Estimated by a model fitted to DFT

ML-estimated r²SCAN+rVV10 run on fcc Cu(100) on cubic TaIr3(100) finished: work of interfacial separation = 4.26 J m-2
ML-estimated r²SCAN+rVV10 run on orthorhombic Cu2SnTe3(010) on rhombohedral Bi2Te2S(0001) (remark: this method failed a lab check: work of separation) finished: work of interfacial separation = 0.22 J m-2
ML-estimated r²SCAN+rVV10 run on cubic La(100) on hexagonal ScB2(0001) finished: work of interfacial separation = 4.32 J m-2
ML-estimated r²SCAN+rVV10 run on tetragonal Nb3Si2(100) on body-centered cubic Li(110) finished: work of interfacial separation = 2.16 J m-2
ML-estimated r²SCAN+rVV10 run on Im-3m Na(110) on P63/mmc Ru2B3(10-12) finished: work of interfacial separation = 1.88 J m-2
ML-estimated r²SCAN+rVV10 run on orthorhombic ScSi(001) on cubic SrCl2(110) (remark: this method failed a lab check: work of separation) finished: work of interfacial separation = 0.81 J m-2
ML-estimated r²SCAN+rVV10 run on MgCu2-type HfMo2(100) on tetragonal Cu2CdSiTe4(001) (remark: this method failed a lab check: work of separation) finished: work of interfacial separation = 2.67 J m-2
ML-estimated r²SCAN+rVV10 run on tetragonal BaTiO3(110) on tetragonal InGaAs2(112) [zincblende (110)] finished: work of interfacial separation = 1.14 J m-2
ML-estimated r²SCAN+rVV10 run on P63/mmc Ti2InN(0001) on Pm-3m ScPt3(111) finished: work of interfacial separation = 4.96 J m-2
ML-estimated r²SCAN+rVV10 run on rhombohedral NaErS2(10-14) on tetragonal PtS(101) finished: work of interfacial separation = 0.76 J m-2
ML-estimated r²SCAN+rVV10 run on face-centered cubic Al(110) on tetragonal Nb3B2(110) finished: work of interfacial separation = 3.82 J m-2
ML-estimated r²SCAN+rVV10 run on face-centered cubic Au(111) on tetragonal Cu2ZnGeS4(103) (remark: this method failed a lab check: work of separation) finished: work of interfacial separation = 0.89 J m-2
ML-estimated r²SCAN+rVV10 run on Fm-3m Al(100) on Pm-3m SmRh(110) finished: work of interfacial separation = 2.93 J m-2
ML-estimated r²SCAN+rVV10 run on Pm-3m ScPd3(100) on P-62m SrP(10-10) (remark: this method failed a lab check: work of separation) finished: work of interfacial separation = 2.18 J m-2
ML-estimated r²SCAN+rVV10 run on TiSi2(010) (Fddd) on orthorhombic Ag5SbS4(110) (remark: this method failed a lab check: work of separation) finished: work of interfacial separation = 1.64 J m-2
ML-estimated r²SCAN+rVV10 run on rhombohedral Bi(0001) on rhombohedral KLaTe2(10-11) (remark: this method failed a lab check: work of separation) finished: work of interfacial separation = 0.29 J m-2
ML-estimated r²SCAN+rVV10 run on film of Ni(111) on Si-ended CoSi(111) (remark: this method has passed no lab check, and failed one on pairs that react) finished: work of separation (WoS) = 4.24 J m-2
ML-estimated r²SCAN+rVV10 run on I4mm Pb2ZrTiO6(110) [perovskite (100)] on I41/amd BaCu2O2(001) finished: work of interfacial separation = 2.4 J m-2
ML-estimated r²SCAN+rVV10 run on film of Pb(111) on TiSi-ended Ti5Si3(10−11) (remark: this method has passed no lab check, and failed one on pairs that react) finished: work of separation (WoS) = 1.68 J m-2
ML-estimated r²SCAN+rVV10 run on α-Ti3SiC2(0001) on cubic MgSe(100) (remark: this method failed a lab check: work of separation) finished: work of interfacial separation = 2.13 J m-2
ML-estimated r²SCAN+rVV10 run on cubic NiMnSb(100) on tetragonal TaO2(100) finished: work of interfacial separation = 1.52 J m-2
ML-estimated r²SCAN+rVV10 run on cubic YIr2(100) on NaCl-type TbAs(100) finished: work of interfacial separation = 2.42 J m-2
ML-estimated r²SCAN+rVV10 run on P6/mmm NdGa2(0001) on P-6m2 LiPd(0001) finished: work of interfacial separation = 3.15 J m-2
ML-estimated r²SCAN+rVV10 run on P21/m TaSe3(001) on Pm-3n Mo3Ge(110) finished: work of interfacial separation = 2.54 J m-2